Surrogate-model predictions

ML-estimated r2SCAN+rVV10 gives Fm3̄m PbTe (110) covered by F4̄3m Li₂AgSb (110) a separation work of 1 J m⁻². ML-estimated r2SCAN+rVV10 gives P4mm BaTiO₃ (110) covered by Cmcm YGe (010) (remark: this method failed a lab check: work of separation) a separation work of 1.5 J m⁻². ML-estimated r2SCAN+rVV10 predicts that Pnnm NiSb₂ (101) covered by Fm3̄m LaSb (100) has a separation work of 1.2 J m⁻². ML-estimated r2SCAN+rVV10 gives Pnna SnWO₄ (010) covered by Fd3̄m SrPd₂ (111) (remark: this method failed a lab check: work of separation) a separation work of 2.6 J m⁻². ML-estimated r2SCAN+rVV10 gives P4₂/n Zr₃Si (100) covered by I4/mmm NbGa₃ (001) a separation work of 3.3 J m⁻². ML-estimated r2SCAN+rVV10 predicts that Fm3̄m Au (100) covered by P4/mbm YB₄ (100) has a separation work of 2.8 J m⁻². ML-estimated r2SCAN+rVV10 predicts that I4/mmm Sr4P2O(001) on R-3c IrF3(10-11) has a separation work of 3.3 J m⁻². ML-estimated r2SCAN+rVV10 gives P6₃/mmc Li₃P (101̄0) covered by P3̄m1 Ti₂O (0001) (remark: this method failed a lab check: work of separation) a separation work of 1.7 J m⁻².